Machine-learning estimates for known or invented materials

Crystal  Functional  Remark  Electron injection barrier [eV]
Nb2Se3 (10-1) [P2_1/m]/Ba2OTe (001) [P4/nmm] contact  ML-r²SCAN+rVV10 with HSE06 band edges  this method failed a lab check  1.96
P63/mmc Ta4AlC3(0001) on Amm2 BaTiO3(100)  ML-r²SCAN+rVV10 with HSE06 band edges  this method failed a lab check  0.26
YB12 (110) [Fm-3m]/MgO (100) [Fm-3m] contact  ML-r²SCAN+rVV10 with HSE06 band edges  this method failed a lab check  2.66
Fm-3m ThN(111) on C2/c V2Se9(110)  ML-r²SCAN+rVV10 with HSE06 band edges  this method failed a lab check  0.68